Machine-learning estimates, not calculations

Q: What does surrogate HSE06 give for the potassium–rhenium complex (Kᵢ–Re_Ga) in wurtzite GaN (P6₃mc, #186) (remark: shallow levels aren't counted)?
A: The (0/+) defect level above the top of the valence band is 2.44 eV.

Q: What does surrogate HSE06 give for the copper–iron complex (Cuᵢ–Fe_Hf) in monoclinic HfO₂ (P2₁/c, #14)?
A: The binding energy of the complex for (Fe_Hf–Cuᵢ)′ from Fe_Hf′′ + Cuᵢ• (positive = bound) is 1.29 eV.

Q: What does ML-estimated HSE06 give for the nickel–boron complex (Niᵢ–B_C) in cubic diamond (C)?
A: The binding energy of the complex for Fermi level at the conduction band minimum (positive = bound) is -0.42 eV.

Q: What does estimated HSE06 give for the hydrogen–phosphorus complex (Hᵢ–P_As) in zinc-blende GaAs (F4̄3m, #216)?
A: The binding energy of the complex for (P_As–Hᵢ)• from P_As× + Hᵢ• (positive = bound) is 0.42 eV.

Task: estimate the ML-predicted r2SCAN result for Nᵢ migration in cubic SiC (F4̄3m, #216) (3C, 2+ charge state).
Answer: migration barrier 2.42 eV

Q: What does ML-estimated HSE06 give for the fluorine–gallium complex (Fᵢ–Ga_O) in bixbyite In₂O₃ (Ia3̄, #206) (remark: shallow levels aren't counted)?
A: The (−/0) defect level above the top of the valence band is 2.58 eV.

Q: What does ML-predicted r2SCAN give for C migration by the interstitial mechanism in Ge (Fd-3m) (diamond-cubic, charge +2)?
A: The migration barrier is 0.67 eV.

Task: estimate the ML-predicted HSE06 result for the niobium–aluminum complex (Nb_Mg–Al_Mg) in periclase (MgO).
Answer: binding energy of the complex for (Al_Mg–Nb_Mg)••• from Al_Mg• + Nb_Mg•• (positive = bound) -0.66 eV

Task: estimate the surrogate r2SCAN result for Y migration by the interstitial mechanism in SiGe (F-43m) (ordered zinc-blende, charge +1).
Answer: migration barrier 1.66 eV

Q: What does ML-HSE06 give for the iron–aluminum complex (Fe_Ti–Al_Ti) in rutile TiO₂ (P4₂/mnm, #136) (remark: shallow levels aren't counted)?
A: The (2−/−) defect level above the top of the valence band is 1.03 eV.

Q: What does estimated HSE06 give for Brᵢ migration in orthorhombic YF₃ (Pnma, #62) (orthorhombic, 1- charge state)?
A: The migration barrier is 0.82 eV.

Q: What does ML-predicted HSE06 give for the chlorine–calcium complex (Cl_N–Ca_Si) in sinoite (Si₂N₂O)?
A: The binding energy of the complex for (Ca_Si–Cl_N)•• from Ca_Si× + Cl_N•• (positive = bound) is 1.91 eV.

Task: estimate the ML-estimated HSE06 result for the vacancy–tellurium complex (Vac_Zn–Te_O) in wurtzite ZnO (remark: shallow levels aren't counted).
Answer: (+/2+) defect level above the top of the valence band 1 eV

Q: What does surrogate HSE06 give for Ti on Al's site next to interstitial Ni in α-Al2O3 (R-3c) (remark: shallow levels aren't counted)?
A: The (−/0) defect level below the bottom of the conduction band is 2.03 eV.

Task: estimate the ML-HSE06 result for Zr on Al's site next to interstitial K in wurtzite AlN (P63mc).
Answer: binding energy of the complex for (Zr_Al–Kᵢ)• from Zr_Al× + Kᵢ• (positive = bound) 0.38 eV

Task: estimate the ML-r2SCAN result for Biᵢ migration in cubic BN (F4̄3m, #216) (zinc-blende, 1+ charge state).
Answer: migration barrier 2.16 eV

Task: estimate the ML-HSE06 result for the tellurium–lanthanum complex (Te_O–La_Ga) in monoclinic InGaZnO₄ (P2/m, #10) (an ordered alloy).
Answer: binding energy of the complex for Fermi level at the conduction band minimum (positive = bound) 0.28 eV

Q: What does ML-estimated HSE06 give for the zinc–arsenic complex (Zn_Si–As_Si) in α-quartz SiO₂ (P3₂21, #154) (remark: shallow levels aren't counted)?
A: The (3−/−) defect level below the bottom of the conduction band is 1.49 eV.

Task: estimate the surrogate HSE06 result for the manganese–indium complex (Mnᵢ–In_Sn) in α-SnO.
Answer: binding energy of the complex for (In_Sn–Mnᵢ)•• from In_Sn′ + Mnᵢ••• (positive = bound) 0.99 eV

Q: What does ML-HSE06 give for the gallium–beryllium complex (Ga_Hf–Be_Hf) in monoclinic HfZrO₄ (Pc, #7) (an ordered alloy) (remark: shallow levels aren't counted)?
A: The (0/+) defect level above the top of the valence band is 0.89 eV.

Q: What does ML-estimated HSE06 give for the magnesium–aluminum complex (Mg_Zr–Al_Si) in zircon-type ZrSiO₄ (remark: shallow levels aren't counted)?
A: The (2−/−) defect level above the top of the valence band is 1.44 eV.

Q: What does estimated HSE06 give for the sodium–boron complex (Na_Si–B_Si) in beta-Si₃N₄ (P6₃/m, #176)?
A: The binding energy of the complex for (B_Si–Na_Si)• from B_Si× + Na_Si• (positive = bound) is 1.43 eV.

Task: estimate the ML-estimated HSE06 result for the gallium–fluorine complex (Gaᵢ–Fᵢ) in β-Ga₂O₃ (C2/m, #12).
Answer: binding energy of the complex for neutral defects (positive = bound) 3.68 eV

Q: What does ML-estimated r2SCAN give for H migration by the interstitial mechanism in BAs (F-43m) (zinc-blende, charge +1)?
A: The migration barrier is 0.74 eV.